Estimates, from a fitted model

# ML-estimated thermal conductivity [W/(m K)]; ML-estimated shear modulus [GPa]; ML-estimated formation enthalpy [eV/atom]; ML-estimated Debye characteristic temperature [kelvin]
Ca0.95Sr0.05O is 12.2 77 -3.28 619
As2InLi3 is 4.48 34 -0.69 346
Pb2.9Fe0.1Ga2Si3O12H0.28 is 1.92 44 -2.31 377
CuCo0.6Ge1.4S4 is 1.62 23 -0.49 283
NaHo2FeO5 is 3.37 61 -2.96 410
MnI3 (manganese triiodide) is 1.03 8 -0.61 127
YbCoSb is 3.90 43 -0.69 238
Rb2VO3F is 1.06 14 -2.56 242
Rb2AgBiBr6 is 0.366 8 -1.22 139
LiAg3Se2 is 0.406 15 -0.44 178
Ir4Au is 70 150 0.15 324
Zn0.93Mg0.07Se is 6.4 27 -0.90 273
RbCuSb is 3.20 16 -0.30 198
RbAg5Te3 is 0.193 11 -0.34 136
Hg3Ge2Te6 is 0.54 13 -0.14 135
KSbO2 (Fm-3m, #225) is 1.97 16 -1.68 242
CaMg5Bi4 is 1.90 19 -0.48 198
Ca0.83Sr0.17O is 8.0 74 -3.25 577
RbMgSb is 3.01 15 -0.67 216
SInAs is 2.52 27 -0.47 249
GaSiTe3 (P-3, #147) is 1.05 15 -0.30 183
Li5GdSe4 (P2_1/m, #11) is 2.05 26 -1.58 293
TlAg2SbTe2S is 0.223 9 -0.21 122
ZrRhSi (F-43m, #216) is 10.5 100 -1.14 390